Estimated by a model fitted to DFT

ML-HSE06 predicts that the nearest-neighbour pair of one Be atom in place of a host Ge atom and Al on the Si sublattice in SiGe, ordered as zinc blende (the real alloy is random) has a complex binding energy, Al_Si(-1) + Be_Ge(-2) + 2 h⁺ → Al_Si–Be_Ge(-1) of -0.15 eV. ML-predicted HSE06 predicts that a complex of Pt in place of one Si atom and an extra, interstitial Fe atom in diamond cubic Si [Fd-3m] has an equilibrium binding energy at the valence band's top of 0.28 eV.